# Values estimated by a neural network for real and hypothetical materials (not first-principles results)

1. MgSe/Al0.375Ga0.625P0.5Sb0.5 interface, coherently strained to (001)-oriented AlSb: ML-HSE06+SOC (remark: this method failed a lab check) valence-band edge of MgSe above that of Al0.375Ga0.625P0.5Sb0.5 -1.94 eV
2. AlAsSb (87.5% Sb)/In0.25Ga0.75As0.3125Sb0.6875 interface, coherently strained to (001)-oriented In0.875Al0.125As: ML-HSE06+SOC (remark: this method failed a lab check) valence-band edge of AlAs0.125Sb0.875 above that of In0.25Ga0.75As0.3125Sb0.6875 -0.37 eV
3. Al0.0625Ga0.9375As0.9375Sb0.0625/SiGe (68.75% Ge) interface, coherently strained to (001)-oriented Ge: ML-HSE06+SOC (remark: this method failed a lab check) valence-band edge of Al0.0625Ga0.9375As0.9375Sb0.0625 above that of Si0.3125Ge0.6875 -0.28 eV
4. InGaAs (12.5% In)/InAlAs (31.25% In) interface, coherently strained to (001)-oriented GaSb: ML-HSE06+SOC (remark: this method failed a lab check) valence-band edge of In0.125Ga0.875As above that of In0.3125Al0.6875As 0.41 eV
5. In0.0625Al0.1875Ga0.75As0.1875Sb0.8125/InGaSb (31.25% In) interface, coherently strained to (001)-oriented In0.375Ga0.625As: ML-HSE06+SOC (remark: this method failed a lab check) valence-band edge of In0.0625Al0.1875Ga0.75As0.1875Sb0.8125 above that of In0.3125Ga0.6875Sb -0.33 eV
6. In0.0625Al0.9375As0.4375P0.5625/GaAs interface, coherently strained to (001)-oriented Al0.9375Ga0.0625As: ML-HSE06+SOC (remark: this method failed a lab check) valence-band edge of In0.0625Al0.9375As0.4375P0.5625 above that of GaAs -0.72 eV
7. In0.125Al0.4375Ga0.4375Sb/InAlSb (6.25% In) interface, coherently strained to (001)-oriented GaSb: ML-HSE06+SOC (remark: this method failed a lab check) valence-band edge of In0.125Al0.4375Ga0.4375Sb above that of In0.0625Al0.9375Sb 0.24 eV
8. GaAsP (68.75% P)/InAlAs (62.5% In) interface, coherently strained to (001)-oriented GaAs: ML-HSE06+SOC (remark: this method failed a lab check) valence-band edge of GaAs0.3125P0.6875 above that of In0.625Al0.375As -0.21 eV
9. Ge/Al0.3125Ga0.6875As0.75Sb0.25 interface, coherently strained to (001)-oriented Si0.75Ge0.25: ML-HSE06+SOC (remark: this method failed a lab check) valence-band edge of Ge above that of Al0.3125Ga0.6875As0.75Sb0.25 0.38 eV
10. Al0.8125Ga0.1875P0.375Sb0.625/CdS0.75Te0.25 on InAs(110): ML-HSE06+SOC (remark: this method failed a lab check) valence-band edge of Al0.8125Ga0.1875P0.375Sb0.625 above that of CdS0.75Te0.25 0.98 eV
11. InGaAs (56.25% In)/In0.9375Ga0.0625As0.75P0.25 interface, coherently strained to (001)-oriented InP: ML-HSE06+SOC (remark: this method failed a lab check) valence-band edge of In0.5625Ga0.4375As above that of In0.9375Ga0.0625As0.75P0.25 0.01 eV
12. In0.3125Ga0.6875Sb/ZnTe on InP(001): ML-HSE06+SOC (remark: this method failed a lab check) valence-band edge of In0.3125Ga0.6875Sb above that of ZnTe 0.93 eV